Estimates, from a fitted model

cubic Ga1 Sm1 [Pm-3m] (ML-estimated a-axis length: 4.16 Å)
cubic N1 O1 Sm3 [Pm-3m] datasheet
ML-estimated lattice constant a (typ.): 4.504 Å